Estimated by a model fitted to DFT

Pm-3m Sc3InN(100) on I-42m Cu2CdSiTe4(001) was studied in surrogate r²SCAN+rVV10 (remark: this method failed a lab check: work of separation), where its work per unit area to separate the interface into two free surfaces equals 2.41 J m-2.
Within surrogate r²SCAN+rVV10, YSe (100) [Fm-3m] covered by WB (112) [I41/amd] is found to have a work per unit area to separate the interface into two free surfaces of 2.09 J m-2.
Sr2TiO4 (001) [I4/mmm] covered by YSe (100) [Fm-3m] was studied in surrogate r²SCAN+rVV10 (remark: this method failed a lab check: work of separation), where its work per unit area to separate the interface into two free surfaces equals 1.45 J m-2.
Within surrogate r²SCAN+rVV10, Hf (0001)/Ca-terminated CaSnO3 (010) (orthorhombic perovskite type) (remark: this method failed a lab check: a work of adhesion's change between two substrates) is found to have a reversible work per unit area to separate the interface into two free surfaces of 1.95 J m-2.
Within surrogate r²SCAN+rVV10, CrI3 (0001) [R-3] covered by ZrSiO4 (100) [I41/amd] is found to have a work per unit area to separate the interface into two free surfaces of 0.27 J m-2.
Within surrogate r²SCAN+rVV10, Pm-3m VIr3(110) on Pm-3m LaZn(100) is found to have a work per unit area to separate the interface into two free surfaces of 4.39 J m-2.
Within surrogate r²SCAN+rVV10, RbF (100) [Fm-3m] covered by CsH (100) [Fm-3m] is found to have a work per unit area to separate the interface into two free surfaces of 0.16 J m-2.
W (110) [Im-3m] covered by InTe (110) [Fm-3m] was studied in surrogate r²SCAN+rVV10, where its work per unit area to separate the interface into two free surfaces equals 2.51 J m-2.
Within surrogate r²SCAN+rVV10, P63/mmc Ru(10-10) on Ibam Ba2ZnBi2(110) (remark: this method failed a lab check: work of separation) is found to have a work per unit area to separate the interface into two free surfaces of 1.89 J m-2.
Within surrogate r²SCAN+rVV10, P6/mmm LaZn5(0001) on Fm-3m Rb2Se(111) (remark: this method failed a lab check: work of separation) is found to have a work per unit area to separate the interface into two free surfaces of 0.71 J m-2.
SrBi2Ta2O9 (100) [Cmc21] covered by SrTiO3 (100) [Pm-3m] was studied in surrogate r²SCAN+rVV10, where its work per unit area to separate the interface into two free surfaces equals 1.92 J m-2.
Fm-3m PtIn2(111) on Cmcm TaB(111) was studied in surrogate r²SCAN+rVV10, where its work per unit area to separate the interface into two free surfaces equals 2.37 J m-2.
PbTe (110) [Fm-3m] covered by VTc (100) [Pm-3m] was studied in surrogate r²SCAN+rVV10 (remark: this method failed a lab check: work of separation), where its work per unit area to separate the interface into two free surfaces equals 2.22 J m-2.
CuSe2 (101) [Pnnm] covered by Zr (10-11) [P63/mmc] was studied in surrogate r²SCAN+rVV10, where its work per unit area to separate the interface into two free surfaces equals 4.46 J m-2.
Fddd Ag2SeO4(001) on C2/c LuNbO4(110) was studied in surrogate r²SCAN+rVV10, where its work per unit area to separate the interface into two free surfaces equals 0.9 J m-2.
Within surrogate r²SCAN+rVV10, Ca3SiO (100) [Pnma] covered by Ru (10-11) [P63/mmc] (remark: this method failed a lab check: work of separation) is found to have a work per unit area to separate the interface into two free surfaces of 2.03 J m-2.